The room-temperature ML-estimated band gap of C4Fe4Si is 0.60 eV.